ML estimates for real and hypothetical materials (not first-principles results):

With ML-r2SCAN+U, we obtain for BaCaCoF₇ (space group No. 14) a bulk elastic modulus of 59 GPa.

With ML-r2SCAN+U, we obtain for CoGaAlO₄ (space group No. 91) a bulk elastic modulus of 209 GPa.

Calculations on Tc₄Ru₃Ga₂ (space group No. 2) with ML-r2SCAN yield a bulk elastic modulus of 273 GPa.

With ML-r2SCAN, we obtain for Y₃Si (space group No. 62) a bulk elastic modulus of 56 GPa.